Surrogate-model predictions

Within ML-estimated hybrid DFT (HSE06), S on O's site next to interstitial Cu in HfO2 (space group Pca21) is found to have an association energy for (S_O-Cu_i)[+2] from S_O[0] + Cu_i[+2] (positive = bound) of 0.54 eV.
Within ML-predicted hybrid DFT (HSE06), the Si–S complex (SiZr–SO) in monoclinic zirconia is found to have an association energy for (S_O-Si_Zr)[−2] from S_O[0] + Si_Zr[−2] (positive = bound) of 0.83 eV.
The Cu–Ti complex (Cu_i–Ti_C) in 3C-silicon carbide (space group F-43m, no. 216) was studied in ML-predicted hybrid DFT (HSE06), where its association energy for p-type limit, EF = Ev (positive = bound) equals -0.02 eV.
Mg on C's site next to Pt on C's site in C (space group Fd-3m) was studied in surrogate hybrid DFT (HSE06), where its association energy for (Mg_C-Pt_C)[−1] from Mg_C[−1] + Pt_C[0] (positive = bound) equals 4.91 eV.
Within ML-predicted hybrid DFT (HSE06), the Li–Ba complex (LiGa–BaGa) in wurtzite gallium nitride is found to have an association energy for (Ba_Ga-Li_Ga)[−2] from Ba_Ga[−1] + Li_Ga[−1] (positive = bound) of 0.69 eV.
The Li–F complex (Li_i–F_i) in silicon-I was studied in surrogate hybrid DFT (HSE06), where its association energy for p-type limit, EF = Ev (positive = bound) equals -0.14 eV.